# Values estimated by a neural network for real and hypothetical materials (not calculations)

Task: estimate the ML-HSE result for the (001) RaBa$_{2}$F$_{6}$ surface (I4/mmm) (from the bulk band edges).
Answer: ionisation energy 7.89 eV

Q: What does ML-r²SCAN+rVV10 give for the (210) ordered GaSb$_{0.75}$As$_{0.25}$ surface (P$\bar{4}$3m) (from the bulk band edges)?
A: The ionisation energy is 4.59 eV.

Q: What does ML-HSE give for the (1$\bar{3}$1) In$_{4}$TlK$_{3}$Cl$_{8}$ surface (P$\bar{1}$) (from the bulk band edges)?
A: The ionisation energy is 5.21 eV.

Q: What does ML-HSE give for the (010) surface of PbZrO3 (P2/c) (from the bulk band edges)?
A: The ionisation energy is 5.55 eV.

Task: estimate the ML-HSE result for the (11-20) surface of Li2WO4 (R-3) (from the bulk band edges).
Answer: ionisation energy 9.12 eV

Task: estimate the ML-HSE result for the (010) surface of TeO3 (Ama2) (from the bulk band edges).
Answer: ionisation energy 10.75 eV

Q: What does ML-r²SCAN give for the (112) SnFeCu$_{2}$S$_{4}$ surface (I$\bar{4}$2m) (from the bulk band edges)?
A: The ionisation energy is 5.41 eV.

Task: estimate the ML-r²SCAN result for the (110) NbCd$_{2}$N$_{3}$ surface (P4/mbm) (from the bulk band edges).
Answer: ionisation energy 4.62 eV

Task: estimate the ML-r²SCAN result for the (102) Be$_{2}$LiK$_{2}$F$_{7}$ surface (P$\bar{4}$2$_{1}$m) (from the bulk band edges).
Answer: ionisation energy 8.66 eV

Task: estimate the ML-HSE result for the (001) URaO$_{4}$ surface (Pbcm) (from the bulk band edges).
Answer: ionisation energy 5.38 eV

Task: estimate the ML-HSE result for the (102) surface of Mg2OSe (I-42d) (from the bulk band edges).
Answer: ionisation energy 6.34 eV

Task: estimate the ML-r²SCAN+rVV10 result for the (120) surface of Cd2OS (Pbam) (from the bulk band edges).
Answer: ionisation energy 5.96 eV

Task: estimate the ML-HSE result for the (113) surface of RaMo(AsO4)2 (C2/m) (from the bulk band edges).
Answer: ionisation energy 6.74 eV

Q: What does ML-HSE give for the (001) BaGeO$_{3}$ surface (P2$_{1}$/c) (from the bulk band edges)?
A: The ionisation energy is 6.48 eV.

Task: estimate the ML-r²SCAN+rVV10 result for the (100) surface of C8H24Cl4N2Pb (Cmc21) (from the bulk band edges).
Answer: ionisation energy 5.74 eV

Q: What does ML-HSE give for the (010) AlScYLaO$_{6}$ surface (P2$_{1}$) (from the bulk band edges)?
A: The ionisation energy is 7.18 eV.

Q: What does ML-HSE give for the (0001) surface of NiPdF6 (R-3) (from the bulk band edges)?
A: The ionisation energy is 11.34 eV.

Q: What does ML-r²SCAN give for the (12-2) surface of K2S2O8 (P-1) (from the bulk band edges)?
A: The ionisation energy is 7.42 eV.

Task: estimate the ML-r²SCAN+rVV10 result for the (110) Ag$_{2}$GeSe$_{2}$Te surface (Cmc2$_{1}$) (from the bulk band edges).
Answer: ionisation energy 5.37 eV

Q: What does ML-r²SCAN give for the (10-11) surface of Lu6TeO12 (R-3) (from the bulk band edges)?
A: The ionisation energy is 6.39 eV.

Task: estimate the ML-r²SCAN+U result for the (001) orthorhombic CoYO$_{3}$ surface (from the bulk band edges).
Answer: ionisation energy 5.88 eV

Q: What does ML-HSE give for the (10$\bar{1}$1) HgZn$_{6}$BeSe$_{8}$ surface (P$\bar{3}$1m) (from the bulk band edges)?
A: The ionisation energy is 6.18 eV.

Q: What does ML-r²SCAN+U give for the (010) surface of K2TiGeO4 (Pc) (from the bulk band edges)?
A: The ionisation energy is 4.30 eV.

Task: estimate the ML-r²SCAN result for the (010) surface of Ba3Si2B2As4O20 (Pc) (from the bulk band edges).
Answer: ionisation energy 7.52 eV

Q: What does ML-HSE give for the (100) In$_{3}$GdO$_{6}$ surface (C2) (from the bulk band edges)?
A: The ionisation energy is 6.72 eV.

Q: What does ML-HSE give for the monoclinic Tl3ZrSnSe4I(10-1) surface (P21) (from the bulk band edges)?
A: The ionisation energy is 4.93 eV.

Task: estimate the ML-r²SCAN result for the (001) surface of CaSO4 (Pnma) (from the bulk band edges).
Answer: ionisation energy 8.11 eV

Task: estimate the ML-r²SCAN result for the (11$\bar{2}$0) Cd$_{5}$Se$_{4}$O surface (R3m) (from the bulk band edges).
Answer: ionisation energy 5.90 eV

Task: estimate the ML-r²SCAN result for the (012) surface of Sr3AlWN5 (P21) (from the bulk band edges).
Answer: ionisation energy 3.24 eV

Q: What does ML-HSE give for the (001) SbO$_{5}$V surface (P2$_{1}$2$_{1}$2$_{1}$) (from the bulk band edges)?
A: The ionisation energy is 10.30 eV.

Q: What does ML-r²SCAN+rVV10 give for the (010) ZnAgPS$_{4}$ surface (Pna2$_{1}$) (from the bulk band edges)?
A: The ionisation energy is 6.31 eV.

Q: What does ML-HSE give for orthorhombic NaBiF4(001) surface (Pnma) (from the bulk band edges)?
A: The ionisation energy is 7.88 eV.